# Values estimated by a neural network for materials that may not exist (not calculations)

Calculations on Pd5PtTe12 in C2/m with ML-r2SCAN+rVV10 yield an energy of formation of -0.3 eV/atom.
With ML-HSE06, we obtain for an aluminum dopant on a gallium site (AlGa) in B3Ga5O12 in No. 230 (remark: further charges may be stable) a transition level above valence band (+1/0) of 0.7 eV.
With ML-r2SCAN, we obtain for PrPd3Si2 in No. 74 a shear modulus of 57 GPa.
Calculations on amorphous Sb0.52Se0.28Ge0.2 with ML-r2SCAN+rVV10 (remark: a learned potential made the glass) yield a formation energy of 0.0 eV/atom.
With ML-HSE06, we obtain for Mg8RuCu7F48 in No. 148 a predicted band gap of 1.2 eV.
Calculations on an Yb3Si5(10-10)/KBr(100) junction with ML-r2SCAN+rVV10 (remark: this method failed a lab check) yield a work of separation of 0.5 J/m².
With ML-r2SCAN+rVV10, we obtain for P20H28Se4 in No. 2 a mean electron mass of 1.3 m_e.
Calculations on SrCaTc2O6 in No. 38 with ML-r2SCAN (remark: without LO-TO splitting) yield a top optical phonon of 760 cm-1.
With ML-r2SCAN+rVV10 with HSE06 band edges, we obtain for the Bi2In4S9(001)/hexagonal MoTe2(0001) heterointerface a valence offset (film less substrate) of -0.8 eV.
Calculations on a phosphorus dopant on a sulfur site (PS) in aluminum sulfide in No. 36 with an ML model of the study of a defect (r2SCAN, against HSE06's band edges) (remark: further charges may be stable) yield a defect's formation energy in mid-gap, under the growth that favours it of 0.9 eV.
With ML-r2SCAN, we obtain for amorphous Sr0.57Si0.22Ta0.15Al0.06Ox (remark: a learned potential made the glass) a formation energy of -3.2 eV/atom.
Calculations on the Ti-terminated Ti5Si3(0001) (Mn5Si3 type)/Sb(0001) interface with ML-r2SCAN+rVV10 (remark: this method failed a lab check) yield a work of separation of 1.9 J/m².